Learned estimates of DFT results for real and hypothetical materials (not simulated directly):

ML-r²SCAN predicts that FeNpSe₃ (Cmcm) has a DOS effective mass m*_DOS (holes) of 2.5 m0.
ML-r2SCAN+U predicts that B₂O₁₉Ta₆ (Cmcm) has a DOS effective mass m*_DOS (holes) of 5 m0.